Estimates, from a fitted model

Table. ML-estimated volume per atom [Å³].
Ca2MgB2O6: 10.6
BaBe2H4C2N6: 10.9
Yb4Si3O9F6: 12.1
VLi3S3O: 18.0
Ni3CoAs8O16: 13.6
Cu4Ce4Cl5: 23
BaMnI4O12: 16.0
PrY4AgS8: 23
TaCrSe5: 21
LiK2CrC6O6: 14.6
CeClSb2: 28
LaSb0.78Bi0.22Te: 31
Ni2Nb4C6NO14: 14.1
CrC6S2N4Cl6: 21
Cs2NaAlH6 (space group R-3m): 17.1
RuNiGd2O6: 11.6
Mn2Li6Ge4O13: 11.5
Ce5Sb3: 31
Sr3PCl3: 30
Re2As5: 17.0
NaH8O4F: 8.9
HfSb (space group Cmcm): 23
Bi4SnK8As6O26: 16.2
Sr2PCl: 30